Estimates for ideal, clean interfaces

| crystal | method | remark | W_sep [J/m^2] |
|---|---|---|---|
| Fm-3m Ir(111)/Pmn21 WTe2(001) junction | ML-predicted r2SCAN+rVV10 | - | 1.5 |
| C2/m NbSb2(10-1)/P-31m SrSb2O6(11-20) junction | ML-predicted r2SCAN+rVV10 | this method failed a lab check: work of separation | 0.8 |
| I4/mcm Ta2Ni(211) on Fm-3m Al(110) | ML-predicted r2SCAN+rVV10 | - | 4.5 |
| Pm-3m YAg(100)/P63/mcm Ta5N6(10-10) junction | ML-predicted r2SCAN+rVV10 | - | 4.7 |
| C2/m Ta2Te3(20-1) on R-3m PdCoO2(01-12) | ML-predicted r2SCAN+rVV10 | - | 0.7 |
| Pm-3m MgAu(111) on P-3m1 TiSe2(0001) | ML-predicted r2SCAN+rVV10 | - | 1.1 |
| P-3m1 PdTe2(0001)/Pm-3n W(111) junction | ML-predicted r2SCAN+rVV10 | - | 3.4 |
| Fm-3m TiN(100)/Ibam Ti6Ge5(110) junction | ML-predicted r2SCAN+rVV10 | - | 1.8 |
| Fm-3m NiSi2(110)/I-42d CuGaSe2(110) junction | ML-predicted r2SCAN+rVV10 | this method failed a lab check: work of separation | 1.2 |
| Pm-3m NbIr3(110) on P4/nmm WO3(001) | ML-predicted r2SCAN+rVV10 | this method failed a lab check: work of separation | 1.5 |
| Fm-3m CeO2(110)/C2/m Al2O3(100) junction | ML-predicted r2SCAN+rVV10 | - | 1.1 |
| I4/mcm Zr2Si(001)/I4/mmm Ca4Bi2O(001) junction | ML-predicted r2SCAN+rVV10 | this method failed a lab check: work of separation | 1.5 |
| R-3m Ti8C5(0001) on P63/mmc V2GaC(0001) | ML-predicted r2SCAN+rVV10 | - | 6.3 |
| Pnnm Pd2B(101)/P63/mmc MoSe2(0001) junction | ML-predicted r2SCAN+rVV10 | this method failed a lab check: work of separation | 0.8 |
| I41/amd Mo2N(101) on Fm-3m Au(100) | ML-predicted r2SCAN+rVV10 | - | 3.8 |
| Fd-3m YIr2(100)/P21/m ZrTe3(001) junction | ML-predicted r2SCAN+rVV10 | - | 1.8 |
| Fd-3m LiZn(100) on F-43m NbRuSb(100) | ML-predicted r2SCAN+rVV10 | this method failed a lab check: work of separation | 2.1 |
| Hf(0001) bonded to NiSi(111) | ML-predicted r2SCAN+rVV10 | this method has passed no lab check, and failed one on pairs that react | 4.3 |
| Pmn21 Cu2HgSiSe4(010) on P-3m1 Nd2O2S(0001) | ML-predicted r2SCAN+rVV10 | - | 0.7 |
| Cmcm YGe3(010)/Pm-3m ScAl3(100) junction | ML-predicted r2SCAN+rVV10 | - | 2.7 |
| C2/c Cu6Sn5(100)/P21/m TaSe3(001) junction | ML-predicted r2SCAN+rVV10 | - | 0.8 |
| Pm-3m NdZn(111)/Im-3m Mo(111) junction | ML-predicted r2SCAN+rVV10 | - | 3.5 |
| P21/m Nb2Se3(10-1)/Fm-3m Rb2PtCl6(110) junction | ML-predicted r2SCAN+rVV10 | this method failed a lab check: work of separation | 0.5 |
| Cmce BaSiN2(010)/Fm-3m HgF2(110) junction | ML-predicted r2SCAN+rVV10 | - | 1.3 |
| I4/mcm V5Si3(110) on P4/mmm MnIr(101) | ML-predicted r2SCAN+rVV10 | - | 4.4 |
| R-3m NaInS2(10-14)/Fm-3m NaCl(100) junction | ML-predicted r2SCAN+rVV10 | - | 0.6 |
| P-3m1 MgBe2N2(0001)/P63/mmc WSe2(0001) junction | ML-predicted r2SCAN+rVV10 | - | 0.4 |
| Pm-3m TbMg(111)/P63/mmc SrIn2P2(0001) junction | ML-predicted r2SCAN+rVV10 | this method failed a lab check: work of separation | 2.2 |
| Fm-3m CaTe(100)/F-43m GaAs(100) junction | ML-predicted r2SCAN+rVV10 | - | 0.4 |
| P4/nmm LiOH(001)/P3121 GeO2(10-11) junction | ML-predicted r2SCAN+rVV10 | - | 1 |
| Fm-3m TaN(100)/P4/mmm CuAu(110) junction | ML-predicted r2SCAN+rVV10 | - | 2.3 |
| Cmc21 Cs2Se3(010)/P-3m1 MgI2(01-11) junction | ML-predicted r2SCAN+rVV10 | - | 0.2 |